Estimates, from a fitted model

For each compound: ML-estimated compression modulus [GPa]; ML-estimated hardness [GPa]; ML-estimated melting point [K]
LiLa0.1Ti2Bi0.9O6 is 105 5.7 1432
Si0.97Cu0.03 is 90 8.2 1250
LiAlF4 is 77 3.60 985
Al0.1La0.9O2Ag is 101 4.27 1700
Br9K2SbTe is 12.7 0.61 599
SrCdBr3 is 24.1 0.71 767
RbGa is 14.9 0.99 769
Co2.44Fe0.56O4 is 203 10.7 1779
C10.5N3.5H17 (P-1) is 10.4 1.82 378
K0.664Cs0.166Fe1.72Se2 is 22.2 1.61 1112
S2F is 10.4 1.03 317
H2Cu(CO3)2 is 28.8 3.43 649
CsSNO2 is 14.4 1.14 566
SeC is 6.6 1.32 312
PbI4 is 10.8 0.487 518
H4P4BrNO6 is 18.3 1.98 478
Cu3Bi2SO8 is 61 3.33 1109
Na3Lu6Si12C3N19 is 161 15.8 2033
Al2MgIrO6 is 212 17.7 1800
Ba3Mn3SF18 is 42.8 1.64 903
Sr0.05Ca3Pb0.95O is 65 3.81 1796
TiP2 (I4/mcm) is 150 10.1 1614
TeBr4 is 10.4 0.59 451
NaMoHNiO5 is 64 3.79 1131
ZnN2 is 80 5.9 1004
GdHO2 is 104 4.97 1636
BaMnSe2O6 is 42.1 2.34 1097
Tb2Mn4Sn2Bi4O21 is 139 7.8 1495
Sr(TeO3)2 is 92 5.5 1363
NaCoMo2O8 is 49.1 4.87 1199
Fe0.93Ni0.07 is 150 2.76 1610
Y3V2Ga6 is 92 4.98 1522